Estimates, from a fitted model

# ML-estimated bulk modulus B [GPa]; ML-estimated thermal conductivity κ [W/(m K)]; ML-estimated atomic volume [Å³]; ML-estimated Young's modulus [gigapascals]; ML-estimated formation enthalpy [eV/atom]
Ge7Ru3: 158 4.28 15.7 182 -0.25
Co2CS: 170 7.5 10.7 190 -0.12
Mg2.14Zn0.86Sb2: 42.7 1.73 25 48.2 -0.39
CrP2O6: 53 5.7 12.3 106 -2.42
Y0.992La0.008As0.99P0.01O4: 142 9.7 13.0 155 -2.73
R-3 Y2PdCoO6: 184 3.47 11.3 186 -2.47
Fd-3m Ni0.6Fe2.4O4: 192 8.5 10.3 179 -1.64
Sr5Bi3: 33.5 1.09 38 47.6 -0.98
Cr3Rh7: 231 39.4 13.5 344 -0.09
Gd5.9Ga2.1O12: 144 3.26 13.9 161 -3.43
Cs6Ga2Cu3F18: 29.7 1.06 17.7 39.3 -2.70
GaAg3Rh1.4Nd0.6O6: 142 2.14 13.3 101 -1.26
BaAl2(SiS4)2: 32.7 1.09 24 47.7 -1.37
NaH2CuOF4: 30.6 1.88 10.9 40.9 -1.82
CaNiSbF: 71 9.9 18.0 76 -1.80
Al2Ir: 178 51 14.8 250 -0.83
Sc2Ir2O7: 222 6.7 10.9 224 -2.26
Pbca N4H4.7Zr0.3: 14.6 2.14 9.0 21.8 -0.06
Tb2Sb: 68 7.2 28 96 -1.03
OsO3: 188 70 12.6 275 -0.96
Li0.1Na1.9H6PtO6: 44.0 1.86 9.1 62 -1.20
Zn0.64Fe0.36Se: 54 2.92 22 64 -0.65
VCrFeAl: 163 18.7 12.8 235 -0.26
Rb2Si2Se5: 14.6 0.84 31 18.6 -1.01